Estimates, from a fitted model

Table. ML-estimated Hill shear modulus [GPa].
NbSmSr₂S₆, 32.0
Mg₁.₈₅Pd₀.₁₅Si₀.₇₉Sn₀.₂Sb₀.₀₁, 36.0
CuTi₅P₂, 87
Ga₂SrSm₂O₇, 83
CuHo₂Si₄O₁₂, 51
HfRu₂Ge, 119
N₀.₅₂₃₈O₀.₀₁₆₂Fe₀.₃Rh₀.₁₆, 72
Ho6Pb6Se2O19, 33.9
FeYb, 25.7
Sn₃Zn₄Ca₂, 28.3
Ga₇Cu₉Mn₃Tb₂, 56
NP, 59
Bi2CaAl2O7, 35.1
Zn₀.₀₈Ag₀.₉₂, 30.0
Ho0.1Yb0.9 (Fm-3m), 11.3
K₀.₃Rb₀.₇F, 14.1
NFe₂B₂, 122
Ti3Si0.53Ge0.47C2, 134
PdNiCe (P4/nmm, tetragonal), 31.2
MnLiF₃, 33.9
Pr₀.₁Cu₂Ge₀.₉Se₃, 22.0
NiCoMg₂, 45.3
Ti₂N₂O, 90
Mn₂B₂I, 51
BrMn₂ (P6₃/mmc, hexagonal), 20.1
BaCsF₃ (Pm-3m, cubic), 16.8
Ca₂Cs₂TeS₂, 13.2
MgMn₂Sb₂ (P6₃/mmc, hexagonal), 24.7
Sn₂Mg₂SbP₃, 24.3
DyH4Br3O11, 15.3
SiNi₉Se₂, 62
AgBaF2I, 14.6